Approximate values from a learned model (not calculations).

crystalline Ta3ZrC4/a-HfO2 gate stack, interfacial oxygen 7 nm⁻² | ML-r2SCAN (remark: a learned potential made the glass; this method failed a lab check) | effective work function (EWF) 3.83 eV
orthorhombic ordered CdSe0.8S0.2 (space group Imm2), sulfur-on-cadmium antisite defect (S(Cd)) | ML-DD-RSH-CAM (remark: further charges may be stable) | transition level ε(0/-) measured from the VBM 1.76 eV
monoclinic K3CuSr2F9 (space group C2/m) | ML-r2SCAN | average electron effective mass 27.0 m_e
hexagonal WRh (space group P-6m2) | ML-r2SCAN | shear modulus μ 140 GPa